Machine-learning estimates, not calculations

The nearest-neighbour pair of one C atom in place of a host Si atom and one La atom in place of a host Si atom in 4H-SiC (P63mc) was studied in ML-HSE06, where its neutral binding energy equals 1.2 eV.
An I_Si substitution paired with a Be atom at an interstitial site in silicon was studied in ML-predicted HSE06, where its binding energy at E_F = mid-gap equals 0.96 eV.
A single Sc interstitial immediately neighbouring Sc on the O sublattice in cubic Sc2O3 was studied in ML-predicted HSE06, where its binding energy (positive if they attract) (Fermi level at the conduction band's bottom) equals 1.92 eV.
Within ML-predicted HSE06, Si(Cd) diffusing via V(Cd) in the -2 charge state in CdTe (zinc-blende) is found to have an energy barrier for diffusion (excluding formation) of 1.76 eV.